crystal, space group, functional, formation energy [eV per atom]
Zr2MgO3, No. 166, ML-DFT-r2SCAN, -2.82
Zn2Rb2OSe2, No. 12, ML-DFT-r2SCAN, -1.28